Ca$_4$Al$_2$Si$_2$O$_{11}$ (R$\bar{3}$c) by ML-DFT (r2SCAN) -> static dielectric constant κ 15.0
Bi$_{24}$As$_2$O$_{41}$ (P222) by ML-DFT (r2SCAN) -> electronic dielectric constant 5.73
AcFePuO$_6$ (P312), (10$\bar{1}$0) slab, from the bulk band edges by ML-hybrid DFT (HSE06) -> ionization potential 6.64 eV
Ag2PO3F (C2/c), (001) surface, from the bulk band edges by ML-hybrid DFT (HSE06) -> ionization potential 7.33 eV
ErPt3 on Si(111) by ML-r2SCAN with HSE06 band edges (remark: this method failed a lab check; 4f levels left out) -> n-type SBH 0.66 eV
Ba$_2$V$_2$O$_7$ (C2/m), interstitial O (O$_{i}$) by ML-hybrid DFT (HSE06) (remark: further charges may be stable) -> transition level ε(+/0) measured from the VBM 1.19 eV
Sc$_2$OSe$_2$ (Immm) by ML-DFT (r2SCAN) -> average LTC at 300 K excluding isotope scattering, from r2SCAN Boltzmann transport calculations 8.6 W/(m K)
GaAs(110) (F$\bar{4}$3m) on SiC(111)A (F$\bar{4}$3m), coincidence cell 4 by ML-r2SCAN+rVV10 with HSE06 band edges -> hole barrier from the film into the substrate 1.00 eV
Co2TiPt (C2/m) by ML-DFT (r2SCAN) -> formation enthalpy -0.46 eV/atom
CeLa$_2$UO$_8$ (Pmmm) by ML-DFT (r2SCAN) -> conduction-band effective mass 6.3 m₀
Ba2AgScO4 (P4/mmm), N on O's site by ML-r2SCAN with HSE06 band edges (remark: further charges may be stable) -> transition level ε(0/-) measured from the VBM 1.59 eV
DySc2SbO8 (Cmmm) by ML-hybrid DFT (HSE06) (remark: 4f levels left out) -> predicted VBM–CBM gap 2.64 eV
CaAg$_8$Mg$_{15}$Al$_8$Te$_{32}$ (I$\bar{4}$) by ML-HSEsol -> predicted VBM–CBM gap 2.60 eV
BaPd6In6 (Immm) by ML-DFT (r2SCAN) -> formation enthalpy -0.57 eV/atom
Nb3MoO6 (R32) by ML-hybrid DFT (HSE06) -> predicted VBM–CBM gap 0.59 eV
In$_x$Ga$_{1-x}$Sb (x = 0.1875)–In$_{0.375}$Ga$_{0.625}$As$_{0.375}$Sb$_{0.625}$ heterointerface, strained to In$_{0.875}$Al$_{0.125}$As (001) by ML-HSE06 + SOC (remark: this method failed a lab check) -> hole barrier from the first layer into the second layer 0.24 eV